Estimates for ideal, clean interfaces

{"compound": "YGe(001) [Cmcm] on top of Mo(100) [Im-3m]", "method": "surrogate r2SCAN+rVV10", "work of interfacial separation [J m-2]": 3.29}
{"compound": "Zr2Si(001) [I4/mcm] on top of Sr3SiO5(101) [P4/ncc]", "method": "surrogate r2SCAN+rVV10", "remark": "this method failed a lab check: work of separation", "work of interfacial separation [J m-2]": 1.78}
{"compound": "P63/mmc Os(10-11) on P63/mmc Na3Sb(0001)", "method": "surrogate r2SCAN+rVV10", "remark": "this method failed a lab check: work of separation", "work of interfacial separation [J m-2]": 1.48}
{"compound": "Cu(111) in contact with Pd-terminated delafossite-type PdCoO2(0001)", "method": "surrogate r2SCAN+rVV10", "remark": "this method has passed no lab check, and failed one on pairs that react", "work of separation (WoS) [J m-2]": 4.21}